Machine-learning estimates for real and hypothetical materials (not simulated directly)

NiSb2(101) with a Mg(10-11) overlayer; ML-r2SCAN+rVV10 (remark: this method failed a lab check); interface separation energy: 1.55 J m-2
Sc6Co3Hg3B11 [P-31m]; ML-PBEsol; ΔHf: -0.69 eV per atom
rhombohedral Sn15Cu15CsS21 [R3]; ML-r²SCAN; bulk elastic modulus: 48.9 GPa
(110) tetragonal GaWMg2 surface [P4/mmm]; ML-r²SCAN; work function Φ: 3.85 eV
CoNi4PTe2 [R-3m]; ML-r²SCAN; ΔHf: -0.17 eV per atom
cubic BiNiLa [F-43m]; ML-r²SCAN; predicted band-gap energy: 0.43 eV
amorphous Hf0.81Nb0.12Ta0.07Ox; ML-r2SCAN+rVV10 (remark: a learned potential made the glass); mass per unit volume: 8.76 g/cm^3
(010) monoclinic RuAlMg2O6 surface [C2/m]; ML-r²SCAN; surface energy σ: 1.44 J m-2
AgHg2BS4 [Pmn21], B vacancy; ML-HSE06 (remark: further charges may be stable); (0/1-) CTL above the VBM: 1.05 eV
tetragonal Hf2Si [P4/mbm]; ML-r²SCAN; ΔHf: -0.76 eV per atom
B6P(01-12) with a CoPt(100) overlayer; ML-r2SCAN+rVV10 (remark: this method failed a lab check); interface separation energy: 3.73 J m-2
single-layer h-BN in contact with Ag(100); ML-r2SCAN+rVV10; work of separation without relaxation: 0.39 J m-2